Surrogate-model predictions

According to surrogate r2SCAN+rVV10, cubic ZrC(100) on top of tetragonal TaMoN(001) has a W_sep of 1.68 J/m^2. According to surrogate r2SCAN+rVV10, P63mc AlN(10-10) on Pnma BaH2(001) has a W_sep of 1.28 J/m^2. At the surrogate r2SCAN+rVV10 level, P-6m2 WC(10-10) on P-4m2 HgCdTe2(112) [zincblende (110)] (remark: this method failed a lab check: work of separation) shows a W_sep of 0.84 J/m^2. At the surrogate r2SCAN+rVV10 level, trigonal TiTe2(0001) on top of hexagonal Ti(10-10) shows a W_sep of 2.09 J/m^2.